Output of a DFT surrogate for materials that may not exist (not simulated directly):

ML-r²SCAN+rVV10 and r²SCAN run on HgZn2SeS2 (Cmc21) finished: frequency of the strongest IR mode = 250 cm⁻¹